Machine-learning estimates for materials that may not exist (not simulated directly).

We ran ML-hybrid DFT (HSE06) on vanadium substituting for Zn in CdZnTe₂ (P4̄m2, No. 115) (remark: further charges may be stable) and found that its transition level above valence band (+1/0) is 0.59 eV.
When R3̄m Ca₂PI(0001) on a P6₃mc BeO(0001)A substrate is calculated with ML-r2SCAN+rVV10 (remark: this method failed a lab check), the work of separation is 0.36 J/m².
We ran ML-DFT (r2SCAN) on amorphous Hf36Al25B23Sc16 oxide (remark: a learned potential made the glass) and found that its static dielectric constant is 12.9.
We ran ML-r2SCAN+rVV10 on the NbN(100)/single-layer PtS₂ contact and found that its unrelaxed work of separation is 1.98 J/m².
We ran ML-hybrid DFT (HSE06) on the (11-1) surface of LiHoMo2O8 (C2/c) (from the bulk band edges) (remark: 4f levels left out) and found that its ionization potential is 8.96 eV.
We ran ML-r2SCAN+rVV10 on amorphous Ti61Ca34Mo5 oxide (remark: a learned potential made the glass) and found that its density is 3.74 g/cm³.
When Pnma Ru₄Si₃(001) on an I4/mmm TiGa₃(112) substrate is calculated with ML-r2SCAN+rVV10 (remark: this method failed a lab check), the work of separation is 3.40 J/m².
When BaSrAgAu (F4̄3m, No. 216) is calculated with ML-DFT (r2SCAN), the plasma frequency is 4.64 eV.